{"formula": "BiGeLaO₅", "sg": "P3₁, No. 144", "xc": "ML-DFT (r2SCAN)", "low-frequency dielectric constant": 22}
{"formula": "hexagonal BN (0001)/AgLaOS (102) heterojunction", "xc": "ML-r2SCAN+rVV10 with HSE06 band edges", "hole barrier from the film into the substrate [eV]": -1.9}